Estimates, from a fitted model

# ML-estimated refractive index; ML-estimated Debye temperature [kelvins]; ML-estimated total thermal conductivity [W m⁻¹ K⁻¹]
Ba1 Ge4 Mn2 O13 Ti1: 1.92, 435, 1.9
Ba1 Ir1 Mn1 O6: 2.48, 303, 4.4
K<sub>0.82</sub>Na<sub>0.18</sub>AlSiO<sub>4</sub>: 1.53, 501, 2.4
PrTm3S5.94Se0.06: 2.63, 276, 1.4
Br4 Cl6 Rb2 Sn3: 1.91, 134, 0.47
K0.9Rb0.1Br: 1.55, 164, 2.2
Al1 K1 O8 W2: 1.73, 315, 2.7
Ba<sub>0.01</sub>Sr<sub>0.99</sub>O: 1.87, 423, 7.5
Br6 K2 Ru1: 1.96, 130, 0.63
Cd9 Hg2 La2 S4 Te10: 2.96, 165, 0.50
P4 Si3: 3.33, 494, 12
Ca3 H12 S12 Y2: 2.05, 295, 1.6
Al2 Mg1 Se4 (I-4): 2.27, 267, 2.2
LaAs<sub>0.01</sub>V<sub>0.99</sub>O<sub>4</sub>: 2.02, 383, 4.8
Ge1 Mg1 S3: 2.34, 332, 2.4
H4 Li2 Mo1 O6: 1.62, 354, 1.8
Al2 Ba3 Sb4: 3.42, 197, 1.1
Cu1 O12 Pt2 Sr7: 2.10, 361, 2.0
Pb<sub>0.2208</sub>Ba<sub>0.3312</sub>Mn<sub>0.273</sub>Sr<sub>0.175</sub>F<sub>2</sub> (Fm-3m): 1.56, 281, 0.9
Hf3Hg6Sb3N13: 2.91, 258, 4.4
Mn1 S3 Ti1: 3.35, 342, 1.8
Na2 O3 Ti1: 1.80, 469, 2.9
Br1 H4 N1 O4: 1.60, 230, 1.3
F24 Ge3 Hf2 K4: 1.39, 258, 1.3
Hf2 N2 O1: 2.57, 403, 10
Cu3 Fe1 O8: 2.83, 350, 7.3
Ba3Sc2O5S: 2.11, 339, 2.1
Ta1.95Nb0.05Pt3S8 (Pbam): 3.30, 213, 4.9
Ta3Ru5O15 (Pnc2): 2.63, 483, 8
C2 In1 Li1 N2: 1.97, 302, 3.3
LiAlH2CO5: 1.54, 549, 2.3
Al8 C7 N10 S4 Ta2: 2.25, 428, 9